| crystal | space group | case | functional | energy of adsorption of hydrogen from D4-corrected HSE06 [eV] |
|---|---|---|---|---|
| monoclinic MgYMnNbO6 | #7 | (010) surface | an ML model of the study of adsorption in HSE06+D4 (starting from r2SCAN's structures) | 0.15 |